# ML estimates for possibly hypothetical materials (not calculations)

Crystal	Space group	Theory	Electron effective mass [m_0]
NiSc2O4	Pnma	ML-r2SCAN+U	4
SmTm2Mg2Tl3ZnSe9	Cmcm	ML-r2SCAN+rVV10	0.6